Output of a DFT surrogate for possibly hypothetical materials (not simulated directly).

an ML model of the study of a defect (r2SCAN, against HSE06's band edges) predicts that a H interstitial defect in Si2BAs (space group I-42d) (remark: further charges may be stable) has a defect's formation energy in mid-gap, under the growth that favours it of 1.72 eV. ML-r²SCAN gives Sr6HgAs10S22 (space group Cc) a formation energy of -0.86 eV/atom. ML-r2SCAN on a learned potential's paths gives Ra vacancy (V_Ra) diffusion in Ra5Si8O21 (space group C2/c) (ion charge: 2, path: the easiest) a migration barrier of 1.36 eV. ML-r2SCAN+rVV10 predicts that P-3m1 Ge2As2Te5(0001) on a P3221 silica(01-11) substrate (remark: this method failed a lab check) has a work of separation of 0.37 J/m². ML-r2SCAN+rVV10 gives Fm-3m Rh2P(100) on Imma Zn2SnO4(010) [spinel (110)] (remark: this method failed a lab check) a work of separation of 2.63 J/m². ML-r2SCAN with HSE06 band edges predicts that ScPt on top of β-Ga2O3(010) (remark: this method failed a lab check) has an electron barrier of 0.10 eV. ML-r2SCAN+rVV10 with HSE06 band edges predicts that P63/mmc Ti(0001) on Fm-3m K2S(111) (remark: this method failed a lab check) has an electron barrier of 0.15 eV. ML-r2SCAN+rVV10 predicts that PH4PdSeS3N (space group I-4) has a hole mass of 2.38 m_e. ML-r²SCAN predicts that the LaMoN3 (110) surface (space group C2/c) has an ionization potential of 4.99 eV. ML-r²SCAN gives the Mn5Ge (10-1) surface (space group P21/m) a work function of 4.02 eV. ML-HSE06 predicts that Sc2Cu4SeS2O (space group R3m) has an estimated band gap of 1.80 eV. ML-r2SCAN+rVV10 predicts that Sc3FeIn (space group I4mm) has a bulk modulus of 70 GPa.